# Predictions of a model fitted to DFT for real and hypothetical materials

With ML-r2SCAN+rVV10, we obtain for rhombohedral CuSiPS (space group R3m) a formation energy of -0.4 eV per atom.

Calculations on cubic TiIr4Li (space group F-43m) with ML-DFT-r2SCAN yield a formation energy of -0.4 eV per atom.